non-crystalline Nb2O5–Ta2O5–MgO (57 mol% Nb2O5, 18.4 mol% Ta2O5, 24.6 mol% MgO); ML-r2SCAN with HSE06's shift (remark: a learned potential made the glass; this method failed a lab check); refractive index at 633 nm: 2.099
non-crystalline GeO2–TiO2–La2O3 (69.1 mol% GeO2, 24.5 mol% TiO2, 6.4 mol% La2O3); ML-r2SCAN with HSE06's shift (remark: a learned potential made the glass; this method failed a lab check); refractive index at 633 nm: 1.864
non-crystalline TeO2–Nb2O5 (91.9 mol% TeO2, 8.1 mol% Nb2O5); ML-r2SCAN with HSE06's shift (remark: a learned potential made the glass; this method failed a lab check); refractive index at 633 nm: 2.209
non-crystalline SiO2–La2O3–HfO2 (55.8 mol% SiO2, 21.2 mol% La2O3, 23 mol% HfO2); ML-r2SCAN with HSE06's shift (remark: a learned potential made the glass; this method failed a lab check); refractive index at 633 nm: 1.819
non-crystalline SnO2-HfO2-GeO2 (molar ratio 76:19:5); ML-r2SCAN with HSE06's shift (remark: a learned potential made the glass; this method failed a lab check); refractive index at 633 nm: 2.053
amorphous Hf42Si39Ta15Al4 oxide; ML-r2SCAN with HSE06's shift (remark: a learned potential made the glass; this method failed a lab check); refractive index at 633 nm: 1.820
non-crystalline Ta2O5–GeO2–TiO2 (44.9 mol% Ta2O5, 30.4 mol% GeO2, 24.6 mol% TiO2); ML-r2SCAN with HSE06's shift (remark: a learned potential made the glass; this method failed a lab check); refractive index at 633 nm: 2.053
non-crystalline Si0.73La0.27O1.29N0.38; ML-r2SCAN with HSE06's shift (remark: a learned potential made the glass; this method failed a lab check); refractive index at 633 nm: 1.795
non-crystalline Si0.87Ba0.13O0.4N0.98; ML-r2SCAN with HSE06's shift (remark: a learned potential made the glass; this method failed a lab check); refractive index at 633 nm: 1.889
non-crystalline Sr0.96La0.04O0.54N0.32; ML-r2SCAN with HSE06's shift (remark: a learned potential made the glass; this method failed a lab check); refractive index at 633 nm: 2.155
non-crystalline Si0.59Mg0.41O0.7N0.59; ML-r2SCAN with HSE06's shift (remark: a learned potential made the glass; this method failed a lab check); refractive index at 633 nm: 1.791
amorphous B73Mo14Sr13 oxynitride with 38% N; ML-r2SCAN with HSE06's shift (remark: a learned potential made the glass; this method failed a lab check); refractive index at 633 nm: 1.823